According to ML-r²SCAN, PdNbRhCu in Pmmm has a percentage of solar radiation absorbed by an opaque slab of 38.8 %.
At the ML-r2SCAN+rVV10 level, Zn$_3$HgSe$_4$ in Pmn2$_1$ shows an effective mass of electrons along the crystallographic c axis of 0.106 m0.
At the ML-r²SCAN level, MgFe$_4$Zn in F$\bar{4}$3m shows a magnetisation μ$_{0M}$ of 1.464 T.
At the ML-r²SCAN level, Ca$_2$ZnP$_2$ in Cmc2$_1$ (temperature: 300 K) shows a κ$_L$ along c of 2.55 W/mK.
At the ML-r²SCAN level, the (10-10) surface of K3P in P63/mmc shows an estimated electronic band gap of the surface of 0.53 eV.
At the ML-r²SCAN level, Sc4CuN2Sb in Pmmm shows a D$_{calc}$ of 5.10 g/cm^3.
According to ML-r2SCAN+rVV10, RbNaHgS$_2$ in Cmme has an E$_{CB2}$ − E$_{CB1}$ of 0.41 eV.
According to ML-r2SCAN+rVV10 shifted to the HSE06 gap, Zn$_2$Mo$_5$Te$_{12}$ in Fmm2 has an estimated absorption threshold measured from the band-gap energy of 0.216 eV.
At the ML-r2SCAN+rVV10 level, Al$_4$Zn$_5$Ga$_6$Se$_{20}$ in P1 (temperature: 300 K) shows a coherences' conductivity κ$_C$ as a percentage of total lattice thermal conductivity of 2.8.
At the ML-r2SCAN+rVV10 level, KFeMo$_3$Se$_{11}$ in C2/m shows an estimated volumetric deformation potential of the energy gap of 0.76 eV.
At the ML-HSE06 level, BaAg$_2$HfTe$_4$ in I222 shows an electronic contribution to the polarizability of 43.8 Å³ per formula unit.
According to ML-r2SCAN+rVV10, Hf$_3$ScC$_2$Br$_2$N$_7$ in P2 (temperature: 300 K) has a heat capacity at constant volume (C$_v$) of 1.99 MJ/(m³ K).